3C-SiC(110) contacted by YSe; ML-r2SCAN with HSE06 band edges (remark: this method failed a lab check); ΦBn: 0.87 eV
Ge(001) contacted by Ta2Co; ML-r2SCAN with HSE06 band edges (remark: this method failed a lab check); ΦBn: 0.58 eV
NbZn3 on AlP(001); ML-r2SCAN with HSE06 band edges (remark: this method failed a lab check); ΦBn: 0.65 eV
Ta2Ni on diamond(110); ML-r2SCAN with HSE06 band edges (remark: this method failed a lab check); ΦBn: 4.34 eV
Ga2AsSb(110) contacted by BaSi6; ML-r2SCAN with HSE06 band edges (remark: this method failed a lab check); ΦBn: 0.14 eV
diamond(110) contacted by PdAs2; ML-r2SCAN with HSE06 band edges (remark: this method failed a lab check); ΦBn: 4.02 eV
AlN(10-10) contacted by ScSb; ML-r2SCAN with HSE06 band edges (remark: this method failed a lab check); ΦBn: 2.37 eV
GaSb(001) contacted by NiP; ML-r2SCAN with HSE06 band edges (remark: this method failed a lab check); ΦBn: 0.40 eV
InGaP2(110) contacted by GdB6; ML-r2SCAN with HSE06 band edges (remark: this method failed a lab check; 4f levels left out); ΦBn: 0.57 eV
GaN(10-10) contacted by Sc5Si3; ML-r2SCAN with HSE06 band edges (remark: this method failed a lab check); ΦBn: 0.75 eV
β-Ga2O3(100) contacted by MgAg; ML-r2SCAN with HSE06 band edges (remark: this method failed a lab check); ΦBn: 0.09 eV
AlN(0001) contacted by NiP3; ML-r2SCAN with HSE06 band edges (remark: this method failed a lab check); ΦBn: 2.14 eV
β-Ga2O3(-201) contacted by PdIn; ML-r2SCAN with HSE06 band edges (remark: this method failed a lab check); ΦBn: 0.73 eV
N-terminated diamond(001) contacted by YPd3; ML-r2SCAN with HSE06 band edges (remark: this method failed a lab check); ΦBn: 3.38 eV
Co2Si on Si(001), with segregated O; ML-r2SCAN with HSE06 band edges (remark: this method failed a lab check); ΦBn: 0.64 eV
Ge(111) contacted by HfGa3; ML-r2SCAN with HSE06 band edges (remark: this method failed a lab check); ΦBn: 0.56 eV